Machine-learning estimates, not calculations

According to surrogate r²SCAN+rVV10, P-3m1 Sc2C(0001) on P-3c1 Mg4Ta2O9(0001) (remark: this method failed a lab check: work of separation) has an ideal work of separation of 0.9 J/m^2.
At the surrogate r²SCAN+rVV10 level, CuPd(110) on B-ended HfB2(0001) (aluminium diboride structure) (remark: this method has passed no lab check, and failed one on pairs that react) shows an ideal work of separation of 4.11 J/m^2.
According to surrogate r²SCAN+rVV10, F-43m ZnTe(100) on F-43m InP(110) has an ideal work of separation of 0.65 J/m^2.
At the surrogate r²SCAN+rVV10 level, Fd-3m HfW2(110) on Im-3 IrSb3(110) (remark: this method failed a lab check: work of separation) shows an ideal work of separation of 3.67 J/m^2.
At the surrogate r²SCAN+rVV10 level, TaB2(0001) covered by Sn(110) shows an ideal work of separation of 3.13 J/m^2.
At the surrogate r²SCAN+rVV10 level, Nd2O2Se(01-11) covered by Al(100) (remark: this method failed a lab check: work of separation) shows an ideal work of separation of 0.88 J/m^2.
At the surrogate r²SCAN+rVV10 level, SrZn2As2(0001) covered by Cu(110) (remark: this method failed a lab check: work of separation) shows an ideal work of separation of 2.17 J/m^2.
According to surrogate r²SCAN+rVV10, OsAl2(001) covered by Au(110) (remark: this method failed a lab check: work of separation) has an ideal work of separation of 3.18 J/m^2.
According to surrogate r²SCAN+rVV10, ScPO4(110) covered by DyH2(111) (remark: this method failed a lab check: work of separation) has an ideal work of separation of 1.16 J/m^2.
According to surrogate r²SCAN+rVV10, F-43m GaN(110) on Pnma YScO3(001) has an ideal work of separation of 2.43 J/m^2.
At the surrogate r²SCAN+rVV10 level, NdScO3(001) covered by MnSb(10-10) (remark: this method failed a lab check: work of separation) shows an ideal work of separation of 1.27 J/m^2.
At the surrogate r²SCAN+rVV10 level, RbHoSe2(10-14) covered by Au(100) (remark: this method failed a lab check: work of separation) shows an ideal work of separation of 0.95 J/m^2.
According to surrogate r²SCAN+rVV10, P6/mmm SrAg5(10-10) on Cmcm CaAg(111) has an ideal work of separation of 1.72 J/m^2.
According to surrogate r²SCAN+rVV10, AlAs(110) covered by Rb2S(110) has an ideal work of separation of 0.86 J/m^2.
At the surrogate r²SCAN+rVV10 level, I4/mmm Pt2Si(101) on R-3m CuAlO2(01-12) (remark: this method failed a lab check: work of separation) shows an ideal work of separation of 0.98 J/m^2.
At the surrogate r²SCAN+rVV10 level, Mo3B2(201) covered by MgCu2(110) shows an ideal work of separation of 3.43 J/m^2.
At the surrogate r²SCAN+rVV10 level, KGa3(112) covered by KH(100) shows an ideal work of separation of 0.53 J/m^2.
At the surrogate r²SCAN+rVV10 level, GaF3(01-12) covered by Mg(10-10) (remark: this method failed a lab check: work of separation) shows an ideal work of separation of 2.12 J/m^2.
According to surrogate r²SCAN+rVV10, Na2Te(110) covered by ScAlO3(001) has an ideal work of separation of 0.91 J/m^2.
At the surrogate r²SCAN+rVV10 level, NbRu(101) covered by DyH2(110) shows an ideal work of separation of 2.53 J/m^2.
At the surrogate r²SCAN+rVV10 level, W2B(101) covered by TmMg(100) shows an ideal work of separation of 3.82 J/m^2.
At the surrogate r²SCAN+rVV10 level, CaP(10-10) covered by monoclinic Ga2O3(100) shows an ideal work of separation of 1.11 J/m^2.
According to surrogate r²SCAN+rVV10, Pd3Te2(010) covered by bcc W(111) has an ideal work of separation of 3.64 J/m^2.
At the surrogate r²SCAN+rVV10 level, Pd5B2(100) covered by SrPd2(111) shows an ideal work of separation of 2.68 J/m^2.
According to surrogate r²SCAN+rVV10, Pnnm CuSe2(001) on Fm-3m SrO(100) (remark: this method failed a lab check: work of separation) has an ideal work of separation of 0.52 J/m^2.
According to surrogate r²SCAN+rVV10, TaON(100) covered by Ag2BaGeS4(110) has an ideal work of separation of 0.69 J/m^2.
According to surrogate r²SCAN+rVV10, RuAl(110) on ZrSi(111) (FeB structure) (remark: this method has passed no lab check, and failed one on pairs that react) has an ideal work of separation of 3.59 J/m^2.
According to surrogate r²SCAN+rVV10, CaSnO3(001) (orthorhombic perovskite structure) covered by Ca(111) (remark: this method failed a lab check: a work of adhesion's change between two substrates) has an ideal work of separation of 3.23 J/m^2.
According to surrogate r²SCAN+rVV10, Ba3GeO(010) covered by ZrMo2(100) (remark: this method failed a lab check: work of separation) has an ideal work of separation of 1.82 J/m^2.
According to surrogate r²SCAN+rVV10, PbS(111) covered by V(110) (remark: this method failed a lab check: work of separation) has an ideal work of separation of 2.11 J/m^2.
According to surrogate r²SCAN+rVV10, K2PtCl4(111) covered by VNi3(112) (remark: this method failed a lab check: work of separation) has an ideal work of separation of 1.41 J/m^2.
According to surrogate r²SCAN+rVV10, MnPt(101) covered by TiAl(110) has an ideal work of separation of 3.62 J/m^2.